Machine-learning estimates, not calculations

With ML-r²SCAN+rVV10, we obtain for cubic Ti2C(111) on trigonal IrGe4(0001) a work of separation W_sep of 4.39 J/m2.
Calculations on cubic Au(111) on rhombohedral BiI3(01-12) with ML-r²SCAN+rVV10 (remark: this method failed a lab check: work of separation) yield a work of separation W_sep of 0.57 J/m2.
Calculations on monoclinic Pt5Se4(001) on cubic SiC2N4(110) with ML-r²SCAN+rVV10 (remark: this method failed a lab check: work of separation) yield a work of separation W_sep of 0.32 J/m2.
Calculations on cubic Cu3TaSe4(100) on orthorhombic Sb2S3(101) with ML-r²SCAN+rVV10 yield a work of separation W_sep of 0.52 J/m2.
With ML-r²SCAN+rVV10, we obtain for cubic PaAs(100) on hexagonal Ti(0001) a work of separation W_sep of 3.13 J/m2.
Calculations on V(110) on CaWO4(001) (scheelite structure) with ML-r²SCAN+rVV10 (remark: this method failed a lab check: a work of adhesion's change between two substrates) yield a work of separation W_sep of 2.21 J/m2.
Calculations on hexagonal ScB2(11-20) on tetragonal HfGeO4(103) with ML-r²SCAN+rVV10 (remark: this method failed a lab check: work of separation) yield a work of separation W_sep of 2.81 J/m2.
Calculations on hexagonal NaO(10-10) on rhombohedral NaScO2(10-14) with ML-r²SCAN+rVV10 yield a work of separation W_sep of 1 J/m2.
With ML-r²SCAN+rVV10, we obtain for tetragonal ZrH2(101) on cubic BeSe(100) (remark: this method failed a lab check: work of separation) a work of separation W_sep of 1.03 J/m2.
Calculations on cubic TbHg(100) on hexagonal Nb2AlC(0001) with ML-r²SCAN+rVV10 yield a work of separation W_sep of 3.32 J/m2.
Calculations on orthorhombic NiSi(011) on tetragonal HfH2(112) with ML-r²SCAN+rVV10 yield a work of separation W_sep of 3.41 J/m2.
Calculations on hexagonal LaSeF(10-10) on orthorhombic SrZrO3(010) with ML-r²SCAN+rVV10 yield a work of separation W_sep of 0.96 J/m2.
Calculations on Al(001) on Ca-ended CaTiO3(010) (orthorhombic perovskite structure) with ML-r²SCAN+rVV10 (remark: this method failed a lab check: a work of adhesion's change between two substrates) yield a work of separation W_sep of 1.07 J/m2.
Calculations on orthorhombic Sr2Si(100) on TiO2(101) [I41/amd] with ML-r²SCAN+rVV10 yield a work of separation W_sep of 1.38 J/m2.
With ML-r²SCAN+rVV10, we obtain for R-3m RbDyO2(10-14) on C2/m In2Si2O7(110) a work of separation W_sep of 1.24 J/m2.
Calculations on tetragonal TaAs(001) on cubic PrMg2(110) with ML-r²SCAN+rVV10 yield a work of separation W_sep of 2.9 J/m2.